Estimates for ideal, clean interfaces

According to estimated r²SCAN+rVV10, Al-ended 211 MAX-type V2AlC(0001) covered by Li(110) (remark: this method has passed no lab check, and failed one on pairs that react) has a work of interfacial separation per unit area of 1.82 J/m^2.

According to estimated r²SCAN+rVV10, Pnma NiSi(111) with a R-3m PdCoO2(0001) overlayer has an interface separation energy of 5.28 J/m^2.

At the estimated r²SCAN+rVV10 level, P4/nmm AgLaOS(001) with a P-3m1 La2O2S(01-11) overlayer shows an interface separation energy of 1.07 J/m^2.

At the estimated r²SCAN+rVV10 level, P6_3/mmc NbSe2(0001) with a P4/mmm NbIr(110) overlayer shows an interface separation energy of 2.34 J/m^2.

According to estimated r²SCAN+rVV10, Pnma HfSi(001) on Im-3m Ta(100) has an interface separation energy of 4 J/m^2.

At the estimated r²SCAN+rVV10 level, P6_3mc BeO(10-10) with an I4/mmm Ca4As2O(101) overlayer shows an interface separation energy of 1.26 J/m^2.

At the estimated r²SCAN+rVV10 level, P63/mmc V2AlC(0001) on R-3m RbTbSe2(0001) (remark: this method failed a lab check: work of separation) shows an interface separation energy of 0.55 J/m^2.

According to estimated r²SCAN+rVV10, P6_3/mmc Os(0001) with an I4/mcm Ta2B(001) overlayer has an interface separation energy of 5.87 J/m^2.

At the estimated r²SCAN+rVV10 level, Fd-3m ZnAl2O4(110) with a Fm-3m LaH2(110) overlayer (remark: this method failed a lab check: work of separation) shows an interface separation energy of 1.52 J/m^2.

At the estimated r²SCAN+rVV10 level, R-3m Bi2Te3(0001) with a C2/m CoGe(001) overlayer (remark: this method failed a lab check: work of separation) shows an interface separation energy of 1.25 J/m^2.

At the estimated r²SCAN+rVV10 level, Pnnm CrB4(101) on Pm-3m Ni3Ge(100) shows an interface separation energy of 4.75 J/m^2.

According to estimated r²SCAN+rVV10, Fm-3m Pt(111) on Imma BaAg2(011) has an interface separation energy of 2.68 J/m^2.

According to estimated r²SCAN+rVV10, Fm-3m Li2S(111) with a Cmcm CaAg(010) overlayer (remark: this method failed a lab check: work of separation) has an interface separation energy of 0.54 J/m^2.

According to estimated r²SCAN+rVV10, Fm-3m HfB12(100) with a Fm-3m ZrN(100) overlayer has an interface separation energy of 2.88 J/m^2.

At the estimated r²SCAN+rVV10 level, Pm-3m TiTc(111) with a Pm-3m MgPd(110) overlayer shows an interface separation energy of 2.94 J/m^2.

According to estimated r²SCAN+rVV10, Fm-3m Cu(111) with a Pm-3m TbMg(100) overlayer has an interface separation energy of 2.73 J/m^2.

At the estimated r²SCAN+rVV10 level, N-ended TaN(0001) (tungsten carbide type) covered by Rh(001) (remark: this method has passed no lab check, and failed one on pairs that react) shows a work of interfacial separation per unit area of 3.75 J/m^2.

According to estimated r²SCAN+rVV10, Pmna PdP2O6(010) with an Im-3m W(110) overlayer (remark: this method failed a lab check: work of separation) has an interface separation energy of 1.41 J/m^2.

At the estimated r²SCAN+rVV10 level, Pnma SrNbO3(010) on I-42d CuBS2(110) (remark: this method failed a lab check: work of separation) shows an interface separation energy of 1.09 J/m^2.

At the estimated r²SCAN+rVV10 level, I-42m V3S(110) with a P4/mcc TaTe4(100) overlayer shows an interface separation energy of 1.31 J/m^2.

At the estimated r²SCAN+rVV10 level, I4/mcm W5Si3(101) on Pnma LaGaO3(110) (remark: this method failed a lab check: work of separation) shows an interface separation energy of 2.23 J/m^2.

At the estimated r²SCAN+rVV10 level, Im-3m Cr(100) with a P4/mmm MnPd(001) overlayer shows an interface separation energy of 4.43 J/m^2.

According to estimated r²SCAN+rVV10, Cmcm V2B3(010) with an Im-3m Li(110) overlayer has an interface separation energy of 2.45 J/m^2.

According to estimated r²SCAN+rVV10, Pm-3m LaMg(100) on Fm-3m NaI(100) (remark: this method failed a lab check: work of separation) has an interface separation energy of 0.42 J/m^2.

At the estimated r²SCAN+rVV10 level, Pnnm RuAs2(010) with an I4/mcm Zr2Ni(211) overlayer (remark: this method failed a lab check: work of separation) shows an interface separation energy of 3.29 J/m^2.

At the estimated r²SCAN+rVV10 level, Pmc2_1 ScAlN2(010) [wurtzite (10-10)] with a F-43m BeS(110) overlayer shows an interface separation energy of 2.85 J/m^2.

According to estimated r²SCAN+rVV10, Ima2 Ba2In2O5(100) with a Fd-3m Fe3O4(100) overlayer (remark: this method failed a lab check: work of separation) has an interface separation energy of 2.37 J/m^2.

According to estimated r²SCAN+rVV10, P63/mmc Mo2GaC(0001) on Fm-3m Ni(110) has an interface separation energy of 4.96 J/m^2.

According to estimated r²SCAN+rVV10, Pa-3 RuS2(100) with a R-3m Bi2Te3(0001) overlayer has an interface separation energy of 0.62 J/m^2.

At the estimated r²SCAN+rVV10 level, Immm RbO(001) with a Fm-3m ZrO2(110) overlayer shows an interface separation energy of 0.23 J/m^2.

According to estimated r²SCAN+rVV10, Pm-3m Po(100) with a Pm-3n V3Si(111) overlayer has an interface separation energy of 2.88 J/m^2.

According to estimated r²SCAN+rVV10, P21/c TlAsS2(001) on Fm-3m GeTe(100) has an interface separation energy of 0.33 J/m^2.